Approximate values from a learned model for possibly hypothetical materials (not calculations).

ML-r2SCAN+rVV10 with HSE06 band edges run on Fm-3m HoTe(100) on Fm-3m Mg2Si(110) (remark: this method failed a lab check; 4f levels left out) finished: barrier height Φ_Bn = 0.1 eV
ML-r2SCAN+rVV10 with HSE06 band edges run on LaRh2 (111) contact on SrTa2O6 (100) (remark: this method failed a lab check) finished: barrier height Φ_Bn = 0.3 eV
ML-r2SCAN+rVV10 with HSE06 band edges run on Mo (110) contact on K2Te (111) (remark: this method failed a lab check) finished: barrier height Φ_Bn = 0.2 eV
ML-r2SCAN+rVV10 with HSE06 band edges run on K (110) contact on cubic CdSe (110) (remark: this method failed a lab check) finished: barrier height Φ_Bn = -0.4 eV
ML-r2SCAN+rVV10 with HSE06 band edges run on RuB2 (100) contact on rhombohedral LaAlO3 (01-12) (remark: this method failed a lab check) finished: barrier height Φ_Bn = 2.4 eV
ML-r2SCAN+rVV10 with HSE06 band edges run on Pd2Si (0001) contact on CdSnAs2 (110) (remark: this method failed a lab check) finished: barrier height Φ_Bn = -0.3 eV
ML-r2SCAN+rVV10 with HSE06 band edges run on Cu (111) contact on CsN3 (100) (remark: this method failed a lab check) finished: barrier height Φ_Bn = 2.4 eV
ML-r2SCAN+rVV10 with HSE06 band edges run on P63/mmc V2GaC(0001) on Fm-3m KF(100) (remark: this method failed a lab check) finished: barrier height Φ_Bn = 1.9 eV
ML-r2SCAN+rVV10 with HSE06 band edges run on P4/mmm CuAu(001) on Fm-3m PbSe(100) (remark: this method failed a lab check) finished: barrier height Φ_Bn = -0.3 eV
ML-r2SCAN+rVV10 with HSE06 band edges run on Na (110) contact on BaO2 (001) (remark: this method failed a lab check) finished: barrier height Φ_Bn = 1.0 eV
ML-r2SCAN+rVV10 with HSE06 band edges run on Tm (10-11) contact on Ba2NF (0001) (remark: this method failed a lab check; 4f levels left out) finished: barrier height Φ_Bn = 0.6 eV
ML-r2SCAN+rVV10 with HSE06 band edges run on Fm-3m Pb(100) on Pm-3m BaZrO3(100) (remark: this method failed a lab check) finished: barrier height Φ_Bn = 1.3 eV
ML-r2SCAN+rVV10 with HSE06 band edges run on Cu (100) contact on BaSnO3 (110), coincidence cell 3 (remark: this method failed a lab check) finished: barrier height Φ_Bn = -0.4 eV
ML-r2SCAN+rVV10 with HSE06 band edges run on LiTl (100) contact on LiI (100) (remark: this method failed a lab check) finished: barrier height Φ_Bn = 1.7 eV
ML-r2SCAN+rVV10 with HSE06 band edges run on TiN (100) contact on BaZrO3 (100) (remark: this method failed a lab check) finished: barrier height Φ_Bn = 0.5 eV
ML-r2SCAN+rVV10 with HSE06 band edges run on NdZn (110) contact on hexagonal CuAlO2 (10-10) (remark: this method failed a lab check; 4f levels left out) finished: barrier height Φ_Bn = 1.1 eV
ML-r2SCAN+rVV10 with HSE06 band edges run on bcc W (110) contact on BaCO3 (101) (remark: this method failed a lab check) finished: barrier height Φ_Bn = 2.4 eV
ML-r2SCAN+rVV10 with HSE06 band edges run on RuAl (111) contact on MgO (100) (remark: this method failed a lab check) finished: barrier height Φ_Bn = 3.2 eV
ML-r2SCAN+rVV10 with HSE06 band edges run on PtSe2 (0001) contact on InF3 (01-12), coincidence cell 2 (remark: this method failed a lab check) finished: barrier height Φ_Bn = 0.7 eV
ML-r2SCAN+rVV10 with HSE06 band edges run on TiSi2 (001) [Fddd] contact on cubic C (111) (remark: this method failed a lab check) finished: barrier height Φ_Bn = 4.3 eV
ML-r2SCAN+rVV10 with HSE06 band edges run on TaN (10-11) [P-6m2] contact on BeS (100) (remark: this method failed a lab check) finished: barrier height Φ_Bn = 1.4 eV
ML-r2SCAN+rVV10 with HSE06 band edges run on tetragonal YSi2 (001) contact on AgAlSe2 (110) (remark: this method failed a lab check) finished: barrier height Φ_Bn = 0.8 eV
ML-r2SCAN+rVV10 with HSE06 band edges run on Pt2Si (100) contact on PdSe2 (001) (remark: this method failed a lab check) finished: barrier height Φ_Bn = 0.3 eV
ML-r2SCAN+rVV10 with HSE06 band edges run on Mo2N (001) contact on CaS (100) (remark: this method failed a lab check) finished: barrier height Φ_Bn = 0.5 eV
ML-r2SCAN+rVV10 with HSE06 band edges run on V3Sb (110) contact on Sb2Se3 (100) (remark: this method failed a lab check) finished: barrier height Φ_Bn = 0.6 eV
ML-r2SCAN+rVV10 with HSE06 band edges run on Ti3InN (111) contact on CdSnP2 (110) (remark: this method failed a lab check) finished: barrier height Φ_Bn = 0.2 eV
ML-r2SCAN+rVV10 with HSE06 band edges run on P6/mmm YSi2(10-10) on P4/nmm TmAlOSe(101), fit 3 (remark: this method failed a lab check; 4f levels left out) finished: barrier height Φ_Bn = 0.8 eV
ML-r2SCAN+rVV10 with HSE06 band edges run on ZrGe2 (010) contact on Sb2O3 (100) [Pnma] (remark: this method failed a lab check) finished: barrier height Φ_Bn = 0.7 eV
ML-r2SCAN+rVV10 with HSE06 band edges run on CuS2 (100) contact on CdCN2 (01-12) (remark: this method failed a lab check) finished: barrier height Φ_Bn = 3.1 eV
ML-r2SCAN+rVV10 with HSE06 band edges run on Ti3AlC2 (0001) contact on rhombohedral InSe (0001) (remark: this method failed a lab check) finished: barrier height Φ_Bn = 0.7 eV
ML-r2SCAN+rVV10 with HSE06 band edges run on P-6m2 MoC(10-11) on P63/mmc InGaO3(10-12) (remark: this method failed a lab check) finished: barrier height Φ_Bn = -0.1 eV
ML-r2SCAN+rVV10 with HSE06 band edges run on Fm-3m LaTe(100) on P4/nmm SnO(001) (remark: this method failed a lab check) finished: barrier height Φ_Bn = -0.3 eV